| compound | space group | system | theory | result |
|---|---|---|---|---|
| CaSi15Ge3Pt19 | Cm | - | ML-r2SCAN | predicted electronic band gap 0.00 eV |
| VZn2IO7 | #7 | - | ML-HSE06+D3 | predicted electronic band gap 4.32 eV |
| HgZr3C2Sb2 | #166 | single Hg ↔ C site swap, charge: 0 | ML-r2SCAN | total energy change on exchanging the positions of two nearby atoms 3.40 eV |
| ThTc2Cu10 | Cmcm | (010) surface | ML-r2SCAN | workfunction 4.25 eV |